Neither calculated nor measured, every value below is a machine-learned model's estimate of what the named method would find. Some random noise has been added.

What does ML-predicted HSE06 give for the pairing energy (isolated neutral defects minus neutral pair, positive if bound) of wurtzite ZnO in which the O monovacancy has captured an interstitial Zr atom? about 0.5 eV.
When the F-on-O substitution and a single Cr interstitial in adjacent positions in the rutile GeO2 lattice (remark: all defects neutral) is treated with ML-predicted HSE06, the defect-defect binding energy is about -0.1 eV.
Applied to a complex of one W atom in place of a host Ge atom and one Mn atom in an interstitial position at nearest-neighbour separation in SiGe, ordered as zinc blende (the real alloy is random), ML-predicted HSE06 gives the pair binding energy (neutral charge states, negative if unbound) as about 1.99 eV.
We consider a defect pair in monolayer WSe2 with one Au atom adsorbed on the sheet next to the Mo adatom, for which the ML-predicted HSE06 pair stabilization energy (energy saved by combining two neutral defects into a neutral complex) is 2.4 eV.
The ML-predicted HSE06 functional places the neutral binding energy (referenced to the two isolated neutral defects, positive if pairing is favoured) for substitutional Sb on the S site and an extra Cl atom on the monolayer in adjacent positions in the monolayer MoS2 lattice at 0.8 eV.
Modelling the Hf interstitial directly beside Zr occupying one Ga site in Ga2O3 (C2/m) with ML-predicted HSE06, one finds that the association energy (energy released on pairing, with all species neutral) is -0.8 eV.
The table lists the ML-predicted r2SCAN energy of segregation (dopant at the optimal interface site minus dopant in the semiconductor) for the Te-on-Si substitution at an interface site in the ScNiSi/Si(001) stack (remark: an idealized interface) as -2.1 eV.
Question: For the Bi-on-Si substitution where amorphous Y0.8Al0.2O1.5 meets Si(001) (remark: an idealized interface; a learned potential made the glass), what is the segregation energy in ML-predicted r2SCAN? Answer: -0.17 eV.
For a system consisting of an interstitial Zn atom located at the Si(111)/TiCr2 boundary (remark: an idealized interface), the ML-predicted r2SCAN segregation energy per dopant atom is about -2.0 eV.
The pairwise binding energy obtained with ML-predicted HSE06 for a defect pair in Si with an extra Cl atom between lattice sites next to Y at a site normally held by Si (remark: all defects neutral) is 2.8 eV.
System: the nearest-neighbour pair of Na occupying one Si site and interstitial H in SiGe, ordered as zinc blende (the real alloy is random) (remark: all defects neutral); functional: ML-predicted HSE06; pairwise binding energy: 2.0 eV.
In the ML-predicted HSE06 description of interstitial S paired with a substitutional Sr atom at nearest-neighbour distance in germanium (remark: all defects neutral), the defect-defect binding energy is about 1.9 eV.
